{"formula": "amorphous Bi52Si19S29", "xc": "ML-r2SCAN+rVV10", "remark": "a learned potential made the glass", "modulus of elasticity in tension [GPa]": 27}
{"formula": "melt-quenched amorphous Hf29.2Lu6.4O57.3N7.1", "xc": "ML-r2SCAN+rVV10", "remark": "a learned potential made the glass", "modulus of elasticity in tension [GPa]": 148}
{"formula": "amorphous zirconium-niobium (63 at.% Zr and 37 at.% Nb)", "xc": "ML-DFT (r2SCAN)", "remark": "a learned potential made the glass; the modulus is about 15% above a fully relaxed glass's", "modulus of elasticity in tension [GPa]": 69}
{"formula": "melt-quenched amorphous In37Ca6.8B4.9O14.9N36.5", "xc": "ML-r2SCAN+rVV10", "remark": "a learned potential made the glass", "modulus of elasticity in tension [GPa]": 89}
{"formula": "melt-quenched amorphous Hf14Si11.8Al12.1O46.5N15.5", "xc": "ML-r2SCAN+rVV10", "remark": "a learned potential made the glass", "modulus of elasticity in tension [GPa]": 145}
{"formula": "amorphous In47Ge30Sn23 oxide", "xc": "ML-r2SCAN+rVV10", "remark": "a learned potential made the glass", "modulus of elasticity in tension [GPa]": 102}
{"formula": "amorphous cobalt-boron-phosphorus (77 at.% Co, 10 at.% B and 13 at.% P)", "xc": "ML-DFT (r2SCAN)", "remark": "a learned potential made the glass; the modulus is about 15% above a fully relaxed glass's", "modulus of elasticity in tension [GPa]": 166}
{"formula": "melt-quenched amorphous ITZO (Zn:Sn:In = 43:34:23)", "xc": "ML-r2SCAN+rVV10", "remark": "a learned potential made the glass", "modulus of elasticity in tension [GPa]": 111}